Estimates, from a fitted model

Columns: ML-estimated hardness [GPa]; ML-estimated shear modulus [GPa]; ML-estimated formation enthalpy [eV/at.]
Ca3Eu2N6O21 is 2.12, 18.5, -1.5
V2NiO4 is 9.8, 57, -2.2
GeS0.05Se0.95 is 1.27, 19.5, -0.28
RuTi6 is 3.56, 55, -0.21
Na3Ta3P2O14 is 6.4, 53, -2.8
Hg3MnTe4 is 0.64, 14.2, -0.26
NaBeP is 5.1, 36.5, -0.57
Ag0.0006Cu0.0294As1.94Te2.94 is 1.48, 18.6, -0.05
Tl5Cu6Ni3Pt is 3.06, 30.7, 0.03
AgSbPtS3 is 1.55, 16.3, -0.33
Sc2BPd4Rh2 is 6.3, 69, -0.80
Mn3Sn7 is 2.36, 35.3, -0.06
HfTeO is 4.48, 33.4, -2.3
Y2AlC is 4.82, 51, -0.54
Ba0.1La0.9B6 is 25.6, 130, -0.54
Na5AlS4 is 1.36, 14.9, -1.4
YMnTiNiZr (#229) is 4.94, 41.1, -0.26
Te5FeGe2 is 1.96, 15.2, -0.15
Si2Ru is 12.4, 114, -0.50
P-3m1 LaZn2C2 is 6.3, 72, -0.21
Fe0.4Se0.6 is 1.77, 18.4, -0.35
CsYO2 is 4.66, 46.6, -3.0
Ga3Au5 (#140) is 2.90, 24.8, -0.16
Mg0.96Pb0.04 is 0.93, 18.5, -0.02
SrMg2P2 is 4.94, 42.2, -1.1
Ge0.92Si0.08C is 24.3, 156, 0.13
Nb4MoC4 (#87) is 15.1, 159, -0.61
Mg0.28Zn0.72WO4 is 7.3, 55, -2.2
Ti0.48W0.52C is 29.3, 221, -0.60
H1.9Ho0.15Y0.85 is 3.81, 56, -0.76
HBrO3 is 1.77, 11.4, -0.25
FeCoCuF is 2.76, 46.8, -0.8